Estimates for ideal, clean interfaces

Within surrogate r2SCAN+rVV10, gallium arsenide (100) (F4̄3m) on top of Ca₃Ti₂O₇ (100) (Cmc2₁) is found to have a work of interfacial separation of 1.2 J/m².
Within surrogate r2SCAN+rVV10, I-4 Zr3Te(110) on Pnma SrRuO3(010) is found to have a work of interfacial separation of 5.6 J/m².
SrPd₂ (100) (Fd3̄m) on top of AlTi₄N₃ (0001) (P6₃/mmc) was studied in surrogate r2SCAN+rVV10, where its work of interfacial separation equals 3.4 J/m².
Nb₂Se (001) (C2/m) on top of tantalum arsenide (001) (I4₁md) was studied in surrogate r2SCAN+rVV10, where its work of interfacial separation equals 3 J/m².
Within surrogate r2SCAN+rVV10, nickel arsenide (101̄0) (P6₃/mmc) on top of ruthenium diantimonide (110) (Pnnm) (remark: this method failed a lab check: work of separation) is found to have a work of interfacial separation of 1.4 J/m².
Within surrogate r2SCAN+rVV10, cesium (110) (Im3̄m) on top of zinc sulfide (110) (F4̄3m) (remark: this method failed a lab check: work of separation) is found to have a work of interfacial separation of 0.5 J/m².
Within surrogate r2SCAN+rVV10, indium fluoride (101̄4) (R3̄c) on top of 4H silicon carbide (112̄0) is found to have a work of interfacial separation of 3.1 J/m².
Within surrogate r2SCAN+rVV10, zirconium ditelluride (0001) (P3̄m1) on top of gold(I) bromide (001) (P4₂/ncm) (remark: this method failed a lab check: work of separation) is found to have a work of interfacial separation of 0.2 J/m².